Machine-learning estimates for possibly hypothetical materials (not calculations)

ML-r2SCAN+rVV10 run on 1L PtS2 contacted by Ti (0001) finished: unrelaxed work of separation W_sep = 5.71 J/m²
ML-r2SCAN+rVV10 run on 1L BiOBr contacted by Ni (100) finished: unrelaxed work of separation W_sep = 0.70 J/m²
ML-r2SCAN+rVV10 run on monolayer InSe on NiSi2(110) finished: unrelaxed work of separation W_sep = 0.33 J/m²
ML-r2SCAN+rVV10 run on 1L InSe contacted by TaN (100) finished: unrelaxed work of separation W_sep = 2.59 J/m²
ML-r2SCAN+rVV10 run on monolayer GeS on VS2 finished: unrelaxed work of separation W_sep = 0.35 J/m²
ML-r2SCAN+rVV10 run on 1L GeSe contacted by HfN (100) finished: unrelaxed work of separation W_sep = 1.68 J/m²
ML-r2SCAN+rVV10 run on monolayer MoSSe (Se side down) on ZrC(100) finished: unrelaxed work of separation W_sep = 0.54 J/m²
ML-r2SCAN+rVV10 run on 1L Bi2Te3 contacted by Mo (111) finished: unrelaxed work of separation W_sep = 2.90 J/m²
ML-r2SCAN+rVV10 run on 1L SnSe2 contacted by RuAl (110) finished: unrelaxed work of separation W_sep = 4.93 J/m²
ML-r2SCAN+rVV10 run on monolayer BiOI on VN(100) finished: unrelaxed work of separation W_sep = 0.39 J/m²
ML-r2SCAN+rVV10 run on 1L MoSe2 contacted by ZrN (100) finished: unrelaxed work of separation W_sep = 1.13 J/m²
ML-r2SCAN+rVV10 run on 1L HfSe2 contacted by Al (110) finished: unrelaxed work of separation W_sep = 0.64 J/m²
ML-r2SCAN+rVV10 run on 1L BiOI contacted by ZrSiTe finished: unrelaxed work of separation W_sep = 0.22 J/m²
ML-r2SCAN+rVV10 run on monolayer PtTe2 on Pb(110) finished: unrelaxed work of separation W_sep = 0.55 J/m²
ML-r2SCAN+rVV10 run on monolayer ZrS2 on Bi(0001) finished: unrelaxed work of separation W_sep = 0.35 J/m²
ML-r2SCAN+rVV10 run on 1L PtTe2 contacted by Co (0001) finished: unrelaxed work of separation W_sep = 1.52 J/m²
ML-r2SCAN+rVV10 run on 1L GaTe contacted by Ag (111) finished: unrelaxed work of separation W_sep = 0.62 J/m²
ML-r2SCAN+rVV10 run on 1L GaS contacted by NiSi2 (110) finished: unrelaxed work of separation W_sep = 0.31 J/m²
ML-r2SCAN+rVV10 run on monolayer GeS on Pt(100) finished: unrelaxed work of separation W_sep = 3.13 J/m²
ML-r2SCAN+rVV10 run on 1L PtS2 contacted by Ta (111) finished: unrelaxed work of separation W_sep = 6.67 J/m²
ML-r2SCAN+rVV10 run on 1L BiOCl contacted by Os (0001) finished: unrelaxed work of separation W_sep = 0.46 J/m²
ML-r2SCAN+rVV10 run on 1L arsenene contacted by Cd (10-10) finished: unrelaxed work of separation W_sep = 0.39 J/m²
ML-r2SCAN+rVV10 run on 1L arsenene contacted by Os (10-10) finished: unrelaxed work of separation W_sep = 3.22 J/m²
ML-r2SCAN+rVV10 run on monolayer ZrNCl on PtTe finished: unrelaxed work of separation W_sep = 0.23 J/m²
ML-r2SCAN+rVV10 run on 1L WSi2N4 contacted by NbS2 finished: unrelaxed work of separation W_sep = 0.33 J/m²
ML-r2SCAN+rVV10 run on 1L PdSe2 contacted by Ag (110) finished: unrelaxed work of separation W_sep = 1.00 J/m²
ML-r2SCAN+rVV10 run on 1L SnSe contacted by graphite finished: unrelaxed work of separation W_sep = 0.35 J/m²
ML-r2SCAN+rVV10 run on 1L BiOI contacted by Rh (111) finished: unrelaxed work of separation W_sep = 0.82 J/m²
ML-r2SCAN+rVV10 run on monolayer h-BN on PdBi2 finished: unrelaxed work of separation W_sep = 0.27 J/m²
ML-r2SCAN+rVV10 run on 1L arsenene contacted by Ag (110) finished: unrelaxed work of separation W_sep = 0.84 J/m²
ML-r2SCAN+rVV10 run on 1L GaS contacted by Pb (110) finished: unrelaxed work of separation W_sep = 0.28 J/m²